Every entry in this file is a machine-learned estimate of what the listed functional would return, not a calculated or measured result. Some random noise has been added.

Our estimated HSE06 estimate of the defect-pair binding energy for a defect pair in SiGe (F-43m) with an extra Al atom between lattice sites next to one Ta atom in place of a host Ge atom (remark: all defects neutral) is 1.7 eV.
Checked the estimated HSE06 interstitial-to-cluster binding energy for one Fe atom in an interstitial position added to the dopant-decorated vacancy AsV in silicon (remark: all defects neutral) and got 3.7 eV.
The estimated HSE06 functional places the neutral complex binding energy for a single Br atom replacing C with one Bi atom in place of a host C atom as its nearest neighbour in 3C-SiC at about -0.1 eV.
The estimated HSE06 data give the defect-defect binding energy for interstitial Ag next to one Pd atom in place of a host N atom in orthorhombic Si2N2O (remark: all defects neutral) as 3.67 eV.
Q: What is the estimated r2SCAN+rVV10 impurity-modified work of separation for the interface between Pd(111) and SrSnO3(001) (orthorhombic perovskite structure) containing 13.0 atoms of Al per square nanometre (remark: this method failed a lab check: a work of adhesion's change between two substrates)? A: about 3.5 J/m².
